Surrogate-model predictions

{"formula": "Si₂N₂O (disilicon dinitride oxide)", "sg": "Cmc2₁", "case": "defect pair of a substitutional magnesium impurity at the silicon site and the lithium interstitial", "xc": "surrogate HSE06 hybrid DFT", "remark": "shallow levels aren't counted", "(1+/0) CTL above the VBM [eV]": 0.59}
{"formula": "monoclinic HfO2", "sg": "P21/c", "case": "B on Hf's site next to Ti on Hf's site", "xc": "surrogate HSE06 hybrid DFT", "remark": "shallow levels aren't counted", "(1-/2-) CTL above the VBM [eV]": 3.97}
{"formula": "fluorite calcium fluoride", "case": "defect pair of a substitutional sodium impurity at the calcium site and a substitutional niobium impurity at the calcium site", "xc": "ML-predicted HSE06 hybrid DFT", "remark": "shallow levels aren't counted", "(0/1-) CTL above the VBM [eV]": 7.66}
{"formula": "rutile SnO2", "sg": "P42/mnm", "case": "B on Sn's site next to interstitial N", "xc": "surrogate HSE06 hybrid DFT", "remark": "shallow levels aren't counted", "(2+/1+) CTL above the VBM [eV]": 1.11}
{"formula": "monoclinic zirconia", "case": "defect pair of a substitutional gallium impurity at the zirconium site and the zirconium vacancy", "xc": "ML-estimated HSE06 hybrid DFT", "remark": "shallow levels aren't counted", "(1-/3-) CTL above the VBM [eV]": 2.08}
{"formula": "4H-silicon carbide", "case": "defect pair of a substitutional bismuth impurity at the silicon site and a substitutional oxygen impurity at the silicon site", "xc": "surrogate HSE06 hybrid DFT", "remark": "shallow levels aren't counted", "(2+/1+) CTL above the VBM [eV]": 0.36}
{"formula": "sapphire (alumina)", "case": "defect pair of a substitutional tin impurity at the aluminum site and the oxygen self-interstitial", "xc": "ML-predicted HSE06 hybrid DFT", "remark": "shallow levels aren't counted", "(2+/1+) CTL above the VBM [eV]": 0.89}
{"formula": "rhombohedral LaAlO3", "sg": "R-3c", "case": "S on O's site next to Ta on La's site", "xc": "ML-HSE06 hybrid DFT", "remark": "shallow levels aren't counted", "(4+/2+) CTL above the VBM [eV]": 1.35}
{"formula": "β-Si3N4", "sg": "P63/m", "case": "In on Si's site next to Sn on Si's site", "xc": "estimated HSE06 hybrid DFT", "remark": "shallow levels aren't counted", "(1+/0) CTL above the VBM [eV]": 0.04}
{"formula": "InP (indium phosphide)", "case": "defect pair of a substitutional molybdenum impurity at the indium site and a substitutional tin impurity at the indium site", "xc": "ML-HSE06 hybrid DFT", "remark": "shallow levels aren't counted", "(3+/2+) CTL above the VBM [eV]": 0.18}
{"formula": "ZrSiO₄ (zirconium silicate)", "sg": "I4₁/amd", "case": "defect pair of a substitutional calcium impurity at the zirconium site and a substitutional scandium impurity at the zirconium site", "xc": "surrogate HSE06 hybrid DFT", "remark": "shallow levels aren't counted", "(2-/3-) CTL above the VBM [eV]": 1.41}
{"formula": "C (carbon)", "sg": "Fd3̄m", "case": "defect pair of silicon at a substitutional site and the nitrogen interstitial", "xc": "estimated HSE06 hybrid DFT", "remark": "shallow levels aren't counted", "(1+/0) CTL above the VBM [eV]": 1.77}